Formula	Symmetry	System	Method	Remark	Transition level ε(0/+1) measured from the VBM [eV]
HgMg₂S₃	Cc	Mg-site Ni	ML-r²SCAN+rVV10 with HSE06 band edges	further charges may be stable	0.65
AlLiO₅Ta₂	P-6c2	O-site Cl	ML-r²SCAN with HSE06 band edges	further charges may be stable	1.48
As₆BeMgSi₂Te₃	Pbcn	Mg-site Al	ML-hybrid DFT (HSE06)	further charges may be stable	1.34
Rb2Y3BO4N2	R-3m	Zr on Y's site	ML-hybrid DFT (HSE06)	further charges may be stable	3.77
Ca₂K₆S₄Te	P4/nnc	S-site P	ML-r²SCAN+rVV10 with HSE06 band edges	further charges may be stable	0.51
FeAsO4	Cmcm	interstitial O	ML-r²SCAN with HSE06 band edges	further charges may be stable	1.59
MgSnP2	I-42d	S on P's site	ML-r²SCAN with HSE06 band edges	further charges may be stable	1.45
K₆Mo₄O₂₁U₂	P-1	K-site Al	ML-hybrid DFT (HSE06)	further charges may be stable	3.48
BaPdS₂	Cmcm	Pd-site Ge	ML-DD-RSH-CAM	further charges may be stable	0.94
As₃Ba₂Zn₂	C2/m	As-site O	ML-r²SCAN with HSE06 band edges	further charges may be stable	0.39
CdV2O6	C2/m	As on O's site	ML-hybrid DFT (HSE06)	further charges may be stable	2.48
NaPbB5O9	P21/c	N on O's site	ML-r²SCAN with HSE06 band edges	further charges may be stable	0.96